formula	space group	functional	C66 [GPa]
V₂HfSnO₆	P1	ML-r²SCAN+U	81